Output of a DFT surrogate for possibly hypothetical materials (not first-principles results)

When CaAlTiN3 (Cc) is calculated with ML-HSE06, the electronic contribution to the dielectric constant is 5.28.

We ran ML-r²SCAN on BaLa4Ti4O15 (P3c1) and found that its electronic contribution to the dielectric constant is 5.30.

We ran ML-r2SCAN and r2SCAN+rVV10 on ZnC2O2N2H6I2 (P-1) and found that its electronic contribution to the dielectric constant is 3.00.

We ran ML-r2SCAN+U and HSE06 on Ca2CuTeO6 (P2_1/c) and found that its electronic contribution to the dielectric constant is 3.88.

We ran ML-HSE06 on Lu2Zr2O7 (C2/m) and found that its electronic contribution to the dielectric constant is 3.31.

We ran ML-r2SCAN and HSE06 on Cr3WXe2F19 (Pnma) and found that its electronic contribution to the dielectric constant is 2.38.

When Ag3RhF6 (P2_1/c) is calculated with ML-HSE06, the electronic contribution to the dielectric constant is 3.09.

We ran ML-HSE06 on ZnInAsS (R3m) and found that its electronic contribution to the dielectric constant is 7.67.

When AsSiS (R-3m) is calculated with ML-r²SCAN, the ion-clamped dielectric constant (r²SCAN) is 7.61.

We ran ML-r²SCAN on Sb2AsH3O6 (P21/c) and found that its ion-clamped dielectric constant (r²SCAN) is 3.51.

We ran ML-r²SCAN on CsAgHgBi2Te5 (C2/m) and found that its ion-clamped dielectric constant (r²SCAN) is 14.2.

When C13H9NOS (P21) is calculated with ML-r2SCAN and r2SCAN+rVV10, the electronic contribution to the dielectric constant is 3.29.